Neural-network predictions for materials that may not exist (not simulated directly):

a film of Os (0001) on LaPO4 (010) was studied in ML-r²SCAN+rVV10 with HSE06 band edges, where its n-type barrier height equals 3.80 eV.

Within ML-r²SCAN+rVV10 with HSE06 band edges, a film of In (101) on Sc2Si2O7 (111) is found to have an n-type barrier height of 1.91 eV.

Sc(0001) on CaMoO4(112) (scheelite structure) was studied in ML-r²SCAN+rVV10 with HSE06 band edges, where its n-type barrier height equals 0.57 eV.

Within ML-r²SCAN+rVV10 with HSE06 band edges, a film of In (101) on SnO2 (110) is found to have an n-type barrier height of -0.49 eV.

a film of Co (0001) on CaZrO3 (001) was studied in ML-r²SCAN+rVV10 with HSE06 band edges, where its n-type barrier height equals 1.76 eV.

Ag(001) on CaTiO3(001) (orthorhombic perovskite structure) was studied in ML-r²SCAN+rVV10 with HSE06 band edges, where its n-type barrier height equals 0.31 eV.

Within ML-r²SCAN+rVV10 with HSE06 band edges, a film of Tl (0001) on LiF (001) is found to have an n-type barrier height of 5.75 eV.

a film of Ta (110) on LaAlO3 (10−10) was studied in ML-r²SCAN+rVV10 with HSE06 band edges, where its n-type barrier height equals 1.38 eV.